Neural-network predictions:

Calculations on tetragonal Zn$_2$GeP$_2$Te (#119) (T/K = 300) with ML-r²SCAN yield a phonon thermal conductivity of the isotopically pure crystal of 20.5 W/m·K.
Calculations on crystalline Nb$_3$V on top of a-ZrO$_2$ with ML-r²SCAN (remark: a learned potential made the glass; this method failed a lab check) yield an effective workfunction Φ$_{eff}$ of 3.65 eV.
Calculations on (C2H6OS)(CH2F2) (P-1) with ML-r2SCAN+rVV10 yield a shear modulus of 5.1 GPa.
With ML-HSE, we obtain for orthorhombic CaCN$_2$(101) surface (#64) (from the bulk band edges) an E$_{vac}$ − E$_{VBM}$ of 5.58 eV.
Calculations on orthorhombic TiSc$_3$N$_4$(110) surface (#65) with ML-r²SCAN yield a surface energy of 2.99 J m⁻².
With ML-PBEsol+SOC, we obtain for cubic BaSb$_2$As (#215) a room-temperature resistivity of 77 μΩ cm.
With ML-r2SCAN+rVV10, we obtain for orthorhombic ZnLaKSe$_3$ (#63) an electron effective mass of 0.53 m₀.
With ML-r²SCAN, we obtain for monoclinic Mg$_3$CuAg$_2$Ge$_8$Ru$_4$(010) surface (#12) a surface energy of 1.10 J m⁻².